Machine-learning estimates, not calculations

Compound & Method & Remark & Ideal work of separation [J/m2] \\
\hline
film of copper(II) sulfide (0001) [P6$_3$/mmc] on gold(110) [Fm$\bar{3}$m] & ML-predicted r2SCAN+rVV10 & - & 1.6 \\
film of Nb$_5$Te$_4$(110) [I4/m] on HoHg(111) [Pm$\bar{3}$m] & ML-predicted r2SCAN+rVV10 & - & 1.5 \\
film of barium stannate (110) [Pm$\bar{3}$m] on praseodymium scandate (001) [Pnma] & ML-predicted r2SCAN+rVV10 & - & 3 \\
film of CuAl(001) [C2/m] on cadmium sulfide (110) [F$\bar{4}$3m] & ML-predicted r2SCAN+rVV10 & this method failed a lab check: work of separation & 1.5 \\
film of dihafnium silicide (001) [I4/mcm] on niobium(110) [Im$\bar{3}$m] & ML-predicted r2SCAN+rVV10 & - & 3.9 \\
film of tin(100) [I4$_1$/amd] on Ca$_3$VN$_3$(001) [Cmcm] & ML-predicted r2SCAN+rVV10 & this method failed a lab check: work of separation & 1.2 \\
film of HfIr$_3$(110) [Pm$\bar{3}$m] on Y$_4$C$_5$(100) [Pbam] & ML-predicted r2SCAN+rVV10 & - & 3.4 \\
film of diplatinum silicide (112) [I4/mmm] on Ba$_2$ZnN$_2$(001) [I4/mmm] & ML-predicted r2SCAN+rVV10 & this method failed a lab check: work of separation & 1.3 \\
film of NbGa$_3$(001) [I4/mmm] on lead titanate (210) [P4mm] & ML-predicted r2SCAN+rVV10 & this method failed a lab check: work of separation & 1.6 \\
film of tantalum(110) [Im$\bar{3}$m] on aluminum fluoride (0001) [R$\bar{3}$c] & ML-predicted r2SCAN+rVV10 & this method failed a lab check: work of separation & 1.2 \\
film of yttrium phosphide (100) [Fm$\bar{3}$m] on krypton difluoride (101) [I4/mmm] & ML-predicted r2SCAN+rVV10 & this method failed a lab check: work of separation & 4.4 \\
film of cobalt digermanide (110) [Cmce] on magnesium germanium arsenide (100) [I$\bar{4}$2d] & ML-predicted r2SCAN+rVV10 & this method failed a lab check: work of separation & 2 \\
film of copper dialuminide (101) [I4/mcm] on magnesium telluride (10$\bar{1}$0) [P6$_3$mc] & ML-predicted r2SCAN+rVV10 & this method failed a lab check: work of separation & 0.7 \\
film of scandium trialuminide (100) [Pm$\bar{3}$m] on LaMg$_2$(100) [Fd$\bar{3}$m] & ML-predicted r2SCAN+rVV10 & - & 2 \\
film of tantalum trisulfide (10$\bar{1}$) [P2$_1$/m] on silver thiophosphate (010) [Pmn2$_1$] & ML-predicted r2SCAN+rVV10 & this method failed a lab check: work of separation & 0.3 \\
film of chromium antimonide (0001) [P6$_3$/mmc] on molybdenum dioxide (100) [P4$_2$/mnm] & ML-predicted r2SCAN+rVV10 & - & 1.9 \\
P63/mmc Hf(0001) on P63/mcm Hf5Si3(10-10) & ML-predicted r2SCAN+rVV10 & - & 4 \\
film of MgAu(110) [Pm$\bar{3}$m] on yttrium dodecaboride (111) [Fm$\bar{3}$m] & ML-predicted r2SCAN+rVV10 & - & 2.7 \\
film of iridium(100) [Fm$\bar{3}$m] on Cu$_3$Au(111) [Pm$\bar{3}$m] & ML-predicted r2SCAN+rVV10 & - & 4.1 \\
film of neodymium hexaboride (111) [Pm$\bar{3}$m] on BaAg$_2$(011) [Imma] & ML-predicted r2SCAN+rVV10 & - & 1.1 \\
film of LaPb$_3$(111) [Pm$\bar{3}$m] on calcium magnesium nitride (0001) [P$\bar{3}$m1] & ML-predicted r2SCAN+rVV10 & this method failed a lab check: work of separation & 1.1 \\
interface between strontium(001) and TiAl-terminated antiperovskite-type Ti$_3$AlC(001) & ML-predicted r2SCAN+rVV10 & this method has passed no lab check, and failed one on pairs that react & 1.3 \\
Pmmn Ag3Sn(001) on Cmc21 Si2N2O(010) & ML-predicted r2SCAN+rVV10 & this method failed a lab check: work of separation & 1.3 \\
film of LaRu$_2$(100) [Fd$\bar{3}$m] on Co$_2$MnSi(110) [Fm$\bar{3}$m] & ML-predicted r2SCAN+rVV10 & - & 3.5 \\